- RbNa6SnSb3 (P63mc), Sb vacancy: ML-DD-RSH-CAM (remark: further charges may be stable) (0/-) acceptor level above the valence band 1.23 eV
- FrPaO3 (Fd-3m), nitrogen replacing oxygen: ML-hybrid DFT (HSE06) (remark: further charges may be stable) (0/-) acceptor level above the valence band 1.78 eV
- Ti2V2SnSb2Ru3 (P212121), interstitial Ru: ML-hybrid DFT (HSE06) (remark: further charges may be stable) (0/-) acceptor level above the valence band 0.61 eV
- Ga5P3Se3 (Pmm2), F on Se's site: ML-r2SCAN with HSE06 band edges (remark: further charges may be stable) (0/-) acceptor level above the valence band 0.98 eV
- CaLa2SnO6 (R3), nitrogen replacing oxygen: ML-hybrid DFT (HSE06) (remark: further charges may be stable) (0/-) acceptor level above the valence band 2.21 eV
- Cu2ZnSiSe2S2 (C2), phosphorus replacing sulfur: ML-r2SCAN with HSE06 band edges (remark: further charges may be stable) (0/-) acceptor level above the valence band 0.64 eV
- PtSiSb (Pbca), nickel replacing antimony: ML-r2SCAN with HSE06 band edges (remark: further charges may be stable) (0/-) acceptor level above the valence band 0.09 eV
- CdZnTe2 (I-42d), In on Zn's site: ML-DD-RSH-CAM (remark: further charges may be stable) (0/-) acceptor level above the valence band 2.18 eV
- BeZnTeSe (R3m), selenium vacancy defect: ML-hybrid DFT (HSE06) (remark: further charges may be stable) (0/-) acceptor level above the valence band 1.83 eV
- LuTaO4 (P2/c), C on O's site: ML-r2SCAN with HSE06 band edges (remark: further charges may be stable) (0/-) acceptor level above the valence band 2.97 eV
- beta-barium orthotitanate, bismuth replacing titanium: ML-hybrid DFT (HSE06) (remark: further charges may be stable) (0/-) acceptor level above the valence band 3.32 eV
- Mg2SiO4 (P-3m1), Ni on Mg's site: ML-DD-RSH-CAM (remark: further charges may be stable) (0/-) acceptor level above the valence band 7.25 eV
- CaSc2S4 (Pnma), cobalt replacing calcium: ML-hybrid DFT (HSE06) (remark: further charges may be stable) (0/-) acceptor level above the valence band 1.65 eV
- Zn2PdV2O8 (P-1), molybdenum replacing vanadium: ML-r2SCAN with HSE06 band edges (remark: further charges may be stable) (0/-) acceptor level above the valence band 2.90 eV
- PbMgS2 (R-3m), lithium replacing lead: ML-r2SCAN+rVV10 with HSE06 band edges (remark: further charges may be stable) (0/-) acceptor level above the valence band 0.00 eV
- Al4SnO7 (Pmn21), Mg on Al's site: ML-hybrid DFT (HSE06) (remark: further charges may be stable) (0/-) acceptor level above the valence band 1.16 eV